Estimated by a model fitted to DFT

compound	method	remark	result
P63/mmc Ti(0001) on Cmcm CaTi2O4(010)	ML-r2SCAN+rVV10	-	work of separation (WoS) 4.14 J m⁻²
tetragonal TmOI(001) deposited on cation-ordered rock-salt Li3NbO4(100)	ML-r2SCAN+rVV10	-	work of separation (WoS) 0.27 J m⁻²
Pnma LaYO3(100) on Fm-3m KH(100)	ML-r2SCAN+rVV10	-	work of separation (WoS) 0.6 J m⁻²
monoclinic Nb6C5(110) deposited on tetragonal Ga2Te5(100)	ML-r2SCAN+rVV10	this method failed a lab check: work of separation	work of separation (WoS) 2.09 J m⁻²
bcc Li(110) deposited on cubic RhSi(110)	ML-r2SCAN+rVV10	-	work of separation (WoS) 2.4 J m⁻²
trigonal HfTe2(0001) deposited on orthorhombic Ag2SO4(001)	ML-r2SCAN+rVV10	this method failed a lab check: work of separation	work of separation (WoS) 0.43 J m⁻²
P21/m ZrTe3(001) on F-43m CuI(100)	ML-r2SCAN+rVV10	this method failed a lab check: work of separation	work of separation (WoS) 0.31 J m⁻²
tetragonal Ta3B2(100) deposited on α-Ti2Se(110)	ML-r2SCAN+rVV10	-	work of separation (WoS) 4.91 J m⁻²
F-43m LiZnN(110) on Fm-3m PbSe(110)	ML-r2SCAN+rVV10	-	work of separation (WoS) 0.94 J m⁻²
1T-PtTe2(0001) deposited on antifluorite Na2O(111)	ML-r2SCAN+rVV10	this method failed a lab check: work of separation	work of separation (WoS) 0.42 J m⁻²
Pm-3m LaB6(111) on Fd-3m Ti2C(111)	ML-r2SCAN+rVV10	-	work of separation (WoS) 3.82 J m⁻²
CuZn(110)/LaInO3(010) (orthorhombic perovskite structure) interface	ML-r2SCAN+rVV10	this method failed a lab check: a work of adhesion's change between two substrates	interfacial cleavage energy 2 J m⁻²
Pmn21 Te2SO7(010) on P4/nmm ThOTe(001)	ML-r2SCAN+rVV10	-	work of separation (WoS) 0.2 J m⁻²
CsCl-type TbZn(110) deposited on cubic V3Sb(110)	ML-r2SCAN+rVV10	-	work of separation (WoS) 3.54 J m⁻²
monoclinic CuAl(10-1) deposited on CsCl-type YbIn(110)	ML-r2SCAN+rVV10	-	work of separation (WoS) 2.14 J m⁻²
orthorhombic V6Si5(010) deposited on orthorhombic Li2PdO2(001)	ML-r2SCAN+rVV10	this method failed a lab check: work of separation	work of separation (WoS) 1.68 J m⁻²